ML estimates for real and hypothetical materials (not simulated directly):

Calculations on PbMn2O6 in P-31m with ML-r²SCAN yield a formation energy of -1.62 eV per atom.